Estimated by a model fitted to DFT

β-Ga2O3 in C2/m, Mg–Ag defect pair (MgGa–AgGa) by ML-HSE06 hybrid DFT (remark: shallow levels aren't counted) → ε(0/+1) − Ev 0.65 eV
m-HfO2, Li–Li defect pair (Li_i–Li_i) by surrogate HSE06 hybrid DFT → Eb for Li_i^{-1} + Li_i^{+1} → (Li_i–Li_i)^{0} (energy cost of separating the pair) 0.75 eV
rock-salt TiN in Fm-3m, V_N-mediated Cu_N diffusion by ML-r2SCAN meta-GGA → migration barrier 3.35 eV
rutile (TiO2), In–Hf defect pair (InTi–HfTi) by estimated HSE06 hybrid DFT → Eb for Hf_Ti^{0} + In_Ti^{0} → (Hf_Ti–In_Ti)^{0} (energy cost of separating the pair) -0.03 eV
h-BN in P63/mmc, Sn on B's site next to interstitial Cr by ML-HSE06 hybrid DFT (remark: shallow levels aren't counted) → ε(+2/+3) − Ev 0.69 eV
monoclinic ZrO2 in P21/c, Ag on Zr's site next to Hf on Zr's site by surrogate HSE06 hybrid DFT (remark: shallow levels aren't counted) → ε(-1/0) − Ev 0.92 eV
hexagonal La2O3, O–B defect pair (O_i–B_La) by surrogate HSE06 hybrid DFT (remark: shallow levels aren't counted) → ε(+2/+3) − Ev 0.59 eV
4H-SiC in P63mc, Y–Al defect pair (YC–AlSi) by surrogate HSE06 hybrid DFT (remark: shallow levels aren't counted) → ε(0/+1) − Ev 1.25 eV
α-Al2O3 in R-3c, O–Nb defect pair (O_i–Nb_Al) by ML-HSE06 hybrid DFT (remark: shallow levels aren't counted) → Ec − ε(0/+2) 5.3 eV
zinc-blende ZnS in F-43m, Si interstitial migration, q = -2 by ML-estimated r2SCAN meta-GGA → migration barrier 1.04 eV
zinc-blende Si0.5Ge0.5, K–Mg defect pair (K_i–Mg_Ge), alloy with ordered site occupancy by surrogate HSE06 hybrid DFT → Eb for neutral defects (energy cost of separating the pair) 1.61 eV
CuAu-I ordered InGaAs2 in P-4m2, Ge on In's site next to Zn on Ga's site, an ordered alloy by surrogate HSE06 hybrid DFT → Eb for Ge_In^{+1} + Zn_Ga^{-1} → (Ge_In–Zn_Ga)^{0} (energy cost of separating the pair) 0.29 eV
zinc-blende CdTe in F-43m, Ru interstitial migration, q = 0 by ML-r2SCAN meta-GGA → migration barrier 0.78 eV
wurtzite GaN in P63mc, P on N's site next to interstitial C by ML-estimated HSE06 hybrid DFT (remark: shallow levels aren't counted) → Ec − ε(-1/0) 0.18 eV
2H-MoS2, Co–Ca defect pair (Co_i–Ca_Mo) by ML-HSE06 hybrid DFT (remark: shallow levels aren't counted) → ε(-1/0) − Ev 0.24 eV
bixbyite In2O3 in Ia-3, Mn on In's site next to interstitial F by estimated HSE06 hybrid DFT (remark: shallow levels aren't counted) → ε(+1/+2) − Ev 0.14 eV